ML-r2SCAN meta-GGA gives Mg1 Mn4 S8 (R-3m) an optical absorption per unit volume of a small spherical particle in water between 400 and 700 nm of 12.7 μm²/μm³.

ML-r²SCAN+rVV10 predicts that La1 Sb4 Sc1 Y2 (P2/m) has an optical absorption per unit volume of a small spherical particle in water between 400 and 700 nm of 12.3 μm²/μm³.

ML-r2SCAN meta-GGA gives Ba2SrSbO6 (Fm-3m) an optical absorption per unit volume of a small spherical particle in water between 400 and 700 nm of 1.41 μm²/μm³.

ML-r2SCAN meta-GGA gives Ga2 Mg3 Sr2 (C2/m) an optical absorption per unit volume of a small spherical particle in water between 400 and 700 nm of 21.9 μm²/μm³.

ML-r2SCAN meta-GGA gives Au11 B12 In1 Pr4 Rh12 (P-1) an optical absorption per unit volume of a small spherical particle in water between 400 and 700 nm of 15.3 μm²/μm³.

ML-r2SCAN meta-GGA gives Al4 Nb4 Pd3 Te1 (I4mm) an optical absorption per unit volume of a small spherical particle in water between 400 and 700 nm of 13.3 μm²/μm³.

ML-r2SCAN meta-GGA predicts that Mg1 Pt12 Y3 (P4/mmm) has an optical absorption per unit volume of a small spherical particle in water between 400 and 700 nm of 9.8 μm²/μm³.

ML-r2SCAN meta-GGA predicts that Cu2 Pd1 Ti3 (P4/mmm) has an optical absorption per unit volume of a small spherical particle in water between 400 and 700 nm of 18.8 μm²/μm³.